Output of a DFT surrogate for materials that may not exist (not simulated directly):

formula; symmetry; method; effective mass (holes) [m₀]
Cu4FeTiO6; P-3; ML-r²SCAN+U; 6
C12F4I4O2; #14; ML-r²SCAN+rVV10; 3.0
RbSbTe2; #166; ML-r²SCAN+rVV10; 1.1
CsNaCdGa2Br10; #62; ML-r²SCAN+rVV10; 7